Estimated by a model fitted to DFT

diamond, interstitial Cu next to Zn substituting for C
functional: ML-predicted HSE06
binding energy (positive if they attract) (between neutral defects): 4.6 eV

m-ZrO2, Na occupying one Zr site and N on the O sublattice on neighbouring sites
functional: ML-estimated HSE06
binding energy with the Fermi level at the conduction band's bottom: -0.9 eV